According to ML-DFT (r2SCAN), PdPt<sub>3</sub>Bi<sub>4</sub> [Imm2] has a heat of formation of -0.26 eV per atom.

According to ML-DFT (r2SCAN), LaC2 on diamond(111) has an energy per unit interface area of 3.04 J m-2.

At the ML-r2SCAN+rVV10 with HSE06 band edges level, the rhombohedral SrSn<sub>2</sub>As<sub>2</sub>(0001)/cubic K<sub>2</sub>S(111) interface (remark: this method failed a lab check) shows a Schottky barrier to the conduction band of 1.99 eV.

At the ML-r2SCAN+rVV10 level, graphite/ML TiS<sub>3</sub> shows a W<sub>ad</sub> (unrelaxed) of 0.33 J m-2.

According to ML-r2SCAN+rVV10 with HSE06 band edges, Zn(0001) on YF<sub>3</sub>(001) (β-YF3 type) has a Schottky barrier to the conduction band of 4.16 eV.

At the ML-DFT (r2SCAN) level, the (310) surface of Y3Si [P42/n] shows a γ<sub>surf</sub> of 1.20 J m-2.

At the ML-r2SCAN+rVV10 with HSE06 band edges level, Tl(10-10)/ML MoSe<sub>2</sub> (remark: this method failed a lab check) shows a Schottky barrier to the conduction band of 0.39 eV.

At the ML-r2SCAN+rVV10 with HSE06 band edges level, the Sb<sub>i</sub> defect in Al<sub>2</sub>SbAs [P-4m2] (remark: further charges may be stable) shows an E(+/0) - E<sub>VBM</sub> of 0.61 eV.

At the ML-DFT (r2SCAN) level, the BaLaS<sub>4</sub> (001) surface [C2/m] shows a γ<sub>surf</sub> of 0.33 J m-2.

According to an ML model of a dielectric-dependent hybrid + spin-orbit coupling, the β-(In<sub>x</sub>Ga<sub>1−x</sub>)<sub>2</sub>O<sub>3</sub> (x = 0.125)/β-(Al<sub>x</sub>Ga<sub>1−x</sub>)<sub>2</sub>O<sub>3</sub> (x = 0.75) heterojunction, pseudomorphic on β-AlGaO<sub>3</sub>(010) (remark: this method failed a lab check) has a conduction band offset of the second layer with respect to the first layer of 1.86 eV.

At the ML-DFT (r2SCAN) level, K<sub>2</sub>TiF<sub>6</sub> (potassium fluorotitanate) [Fm-3m] shows an average electron effective mass of 29 mₑ.

According to ML-DFT (r2SCAN), KSrVO<sub>4</sub> (potassium strontium vanadate) [Cmcm] (for T = 300 K) has a lattice thermal conductivity κ<sub>pure</sub> of isotopically pure material of 1.90 W/m·K.

According to ML-r2SCAN+rVV10, Rb2ReBr2Cl4 [C2/m] has an estimated electronic band gap of 1.84 eV.

According to ML-r2SCAN+rVV10, the Rb<sub>8</sub>Sb<sub>2</sub>S (001) surface [Immm] has a γ<sub>surf</sub> of 0.29 J m-2.

According to ML-hybrid DFT (HSE06), PIr<sub>2</sub>N<sub>3</sub>O<sub>14</sub> [R3m] has an estimated electronic band gap of 1.13 eV.

According to ML-HSE06 + spin-orbit coupling, the In<sub>x</sub>Ga<sub>1−x</sub>As (x = 0.625)/Al<sub>0.875</sub>Ga<sub>0.125</sub>P<sub>0.5625</sub>Sb<sub>0.4375</sub> heterojunction, pseudomorphic on In<sub>0.25</sub>Al<sub>0.75</sub>As(001) (remark: this method failed a lab check) has a valence band offset of the first layer with respect to the second layer of 0.21 eV.

At the ML-DFT (r2SCAN) level, a single Pt ↔ Ta site swap in TaPt<sub>3</sub> [Pmmn] (charge: 0) shows a formation energy of a close antisite pair of 2.45 eV.

According to ML-DFT (r2SCAN), the Fe<sub>3</sub>Ni/a-HfO<sub>2</sub> interface, with 7 interfacial O atoms per nm² (remark: a learned potential made the glass; this method failed a lab check) has an effective workfunction Φ<sub>eff</sub> of 4.99 eV.

According to ML-r2SCAN with hybrid band edges, an a-Al<sub>0.6</sub>Be<sub>0.4</sub>O<sub>1.3</sub> gate dielectric on ML WS<sub>2</sub> (remark: a learned potential made the glass; this method failed a lab check) has a ΔE<sub>c</sub> (barrier for electrons) of 2.42 eV.

According to ML-DFT (r2SCAN), the (110) face of ThB<sub>12</sub> (thorium dodecaboride) [Fm-3m] has a vacuum work function of 3.73 eV.

At the ML-r2SCAN+rVV10 level, Te<sub>0.49</sub>S<sub>0.35</sub>Nb<sub>0.16</sub> glass (remark: a learned potential made the glass) shows a volumetric mass density of 4.71 g/cm3.

At the ML-DFT (r2SCAN) level, Ba<sub>2</sub>MgAlSi<sub>2</sub> [Ibam] shows an estimated electronic band gap of 0.00 eV.

At the ML-DFT (r2SCAN) level, a dilute Te solute in Zr [P63/mmc] shows an enthalpy of dissolution of the solute from its elemental form of -1.09 eV.

According to ML-HSE06 + spin-orbit coupling, In0.75Ga0.25As0.0625P0.9375/Ge0.875Sn0.125 on InAs(001) (remark: this method failed a lab check) has a conduction band offset of the second layer with respect to the first layer of -0.39 eV.